Values estimated by a neural network for materials that may not exist (not simulated directly)

ML-r2SCAN+rVV10 with HSE06 band edges run on film of Ti2O(10-10) on AgI(110) (remark: this method failed a lab check) finished: electron barrier = 0.52 eV
an ML model of a dielectric-dependent hybrid+SOC run on interface of KNbO3 with SrHfO3, (001) orientation, at the in-plane lattice constant of CaZr0.5Hf0.5O3 (remark: this method failed a lab check) finished: electron barrier from the first layer into the second = 3.02 eV